These calculated values have been blurred a little, so none is exact

According to approximate r²SCAN, Cr migration by the interstitial mechanism in HfO2 (Pca21) (polar orthorhombic, charge 0, unpaired electrons: 2) (remark: If the spin changes on the way, to 4 unpaired electrons, the barrier in r2SCAN could be as low as 1.75 eV; If the spin changes on the way, to 4 unpaired electrons, the barrier in HSE06 could be as low as 1.60 eV) has a migration barrier along [0 0 1] of 1.92 eV.

At the approximate HSE level, interstitial silver (Ag_i) diffusion in calcium fluoride (CaF2) (Fm-3m) (fluorite-type, 1+ charge state) (remark: r2SCAN's barrier changed by -0.33 eV from the smaller supercell to the larger, so it may not be converged in the cell's size) shows a 3D migration barrier of 2.15 eV.

At the approximate HSE level, interstitial zinc (Zn_i) diffusion in lanthanum aluminate (LaAlO3) (R-3c) (rhombohedral, 2+ charge state) shows a 3D migration barrier of 1.23 eV.

At the approximate r²SCAN level, interstitial magnesium (Mg_i) diffusion in titanium dioxide (TiO2) (I4_1/amd) (anatase, 2+ charge state) shows a 3D migration barrier of 0.47 eV.

According to approximate HSE, the oxygen–vacancy pair moving on the silicon sublattice in silicon carbide (SiC) (P6_3mc) (4H, neutral charge state, unpaired electrons: 2) (remark: In r2SCAN the search met a form with two or more host atoms on other elements' sites, 5.6 eV under the path's top; The r2SCAN search in 96 sites also met a path whose top is at only about 6.6 eV; If the spin changes on the way, to 0 unpaired electrons, the barrier in r2SCAN could be as low as 5.44 eV; If the spin changes on the way, to 0 unpaired electrons, the barrier in HSE06 could be as low as 5.82 eV, or lower if opposite spins part; In r2SCAN, in the smaller cell, this record's own spin lies at only 6.23 eV at the highest saddle of the path with 0 unpaired electrons) has a migration barrier in the (0 0 1) plane of 7.73 eV.